1. V-doped Ni at 800 K: ML-r2SCAN free energy of segregation to grain boundaries -0.2 eV
2. Te-doped Cu at 650 K: ML-r2SCAN free energy of segregation to grain boundaries -0.9 eV
3. Zr in Ni at 500 K: ML-r2SCAN free energy of segregation to grain boundaries -1.2 eV
4. Si in hcp Co at 400 K: ML-r2SCAN free energy of segregation to grain boundaries -0.3 eV
5. Y-doped Cu at 600 K: ML-r2SCAN free energy of segregation to grain boundaries -1.4 eV
6. Mo-doped Rh at 400 K: ML-r2SCAN free energy of segregation to grain boundaries -0.2 eV
7. N-doped Al at 550 K: ML-r2SCAN free energy of segregation to grain boundaries -0.4 eV
8. Pd in hcp Co at 650 K: ML-r2SCAN free energy of segregation to grain boundaries -0.3 eV
9. Sc-doped Al at 450 K: ML-r2SCAN free energy of segregation to grain boundaries -0.4 eV
10. Tl-doped Ru at 600 K: ML-r2SCAN free energy of segregation to grain boundaries -1.0 eV
11. In-doped Pd at 650 K: ML-r2SCAN free energy of segregation to grain boundaries -0.1 eV
12. Bi in Ru at 700 K: ML-r2SCAN free energy of segregation to grain boundaries -1.0 eV
13. Cl-doped Ta at 750 K: ML-r2SCAN free energy of segregation to grain boundaries -1.9 eV
14. Cd-doped Cu at 500 K: ML-r2SCAN free energy of segregation to grain boundaries -0.5 eV
15. S-doped Pt at 400 K: ML-r2SCAN free energy of segregation to grain boundaries -1.3 eV
16. B-doped Al at 550 K: ML-r2SCAN free energy of segregation to grain boundaries -0.8 eV